Estimated by a model fitted to DFT

## Ru(0001) on MnP-type NiGe(210)
ML-predicted r²SCAN+rVV10 results
remark: this method has passed no lab check, and failed one on pairs that react
work of separation: 3.43 J/m²

## Ru$_{5}$Si$_{3}$(010)/Cu$_{6}$Sn$_{5}$(110)
ML-predicted r²SCAN+rVV10 results
work of separation: 3.1 J/m²

## I4/mmm MoSi2(110) on Fm-3m BaO(100)
ML-predicted r²SCAN+rVV10 results
remark: this method failed a lab check: work of separation
work of separation: 1.08 J/m²

## Fm-3m Cu(100) on P63mc ZnO(10-10)
ML-predicted r²SCAN+rVV10 results
remark: this method failed a lab check: work of separation
work of separation: 1.69 J/m²